Surrogate-model predictions

Crystal & Symmetry & Case & Method & Result \\
\hline
hexagonal GeO$_{2}$ & - & Mo–Li complex (Mo$_{Ge}$–Li$_{i}$) & estimated hybrid DFT (HSE06) & association energy (Mo$_{Ge}^{0}$ + Li$_{i}^{+}$ -> (Mo$_{Ge}$–Li$_{i}$)$^{+}$, energy released on pairing) 0.26 eV \\
cubic diamond (C) & - & O–C complex (O$_{C}$–C$_{i}$) & surrogate hybrid DFT (HSE06) & association energy (O$_{C}^{-}$ + C$_{i}^{-}$ -> (O$_{C}$–C$_{i}$)$^{2-}$, energy released on pairing) 4.83 eV \\
AlN & - & C–vacancy complex (C$_{Al}$–Va$_{N}$) & estimated hybrid DFT (HSE06) & association energy (C$_{Al}^{-}$ + Va$_{N}^{+}$ -> (C$_{Al}$–Va$_{N}$)$^{0}$, energy released on pairing) 3.28 eV \\
alpha-SnO & P4/nmm & C on O's site next to interstitial Be & estimated hybrid DFT (HSE06) & association energy (neutral pair from neutral constituents, energy released on pairing) 0.5 eV \\
zinc-blende InP & F-43m & B on In's site next to Se on P's site & ML-predicted hybrid DFT (HSE06) & association energy (Fermi level at the valence band maximum, energy released on pairing) 0 eV \\
bixbyite In2O3 & Ia-3 & Cd on In's site next to Sc on In's site & ML-hybrid DFT (HSE06) & association energy (Cd$_{In}^{0}$ + Sc$_{In}^{0}$ -> (Cd$_{In}$–Sc$_{In}$)$^{0}$, energy released on pairing) 0.27 eV \\
hafnon (HfSiO$_{4}$) & - & Sr–Fe complex (Sr$_{Hf}$–Fe$_{i}$) & ML-hybrid DFT (HSE06) & association energy (Sr$_{Hf}^{2-}$ + Fe$_{i}^{+}$ -> (Sr$_{Hf}$–Fe$_{i}$)$^{-}$, energy released on pairing) 1.24 eV \\
α-quartz SiO$_{2}$ & - & C–N complex (C$_{O}$–N$_{i}$) & ML-estimated hybrid DFT (HSE06) & association energy (C$_{O}^{0}$ + N$_{i}^{+}$ -> (C$_{O}$–N$_{i}$)$^{+}$, energy released on pairing) 4.45 eV \\
cubic BAs & F-43m & As on B's site next to Sb on B's site & ML-estimated hybrid DFT (HSE06) & association energy (Fermi level at the conduction band minimum, energy released on pairing) 0.22 eV \\
Si & - & F–N complex (F$_{i}$–N$_{i}$) & ML-estimated hybrid DFT (HSE06) & association energy (neutral pair from neutral constituents, energy released on pairing) 2.43 eV \\
GaN & - & B–Cl complex (B$_{Ga}$–Cl$_{N}$) & ML-estimated hybrid DFT (HSE06) & association energy (Fermi level in the middle of the gap, energy released on pairing) 1.06 eV \\
ferroelectric orthorhombic HfO$_{2}$ & - & Ca–Sn complex (Ca$_{Hf}$–Sn$_{Hf}$) & ML-hybrid DFT (HSE06) & association energy (Ca$_{Hf}^{2-}$ + Sn$_{Hf}^{2-}$ -> (Ca$_{Hf}$–Sn$_{Hf}$)$^{4-}$, energy released on pairing) -0.39 eV \\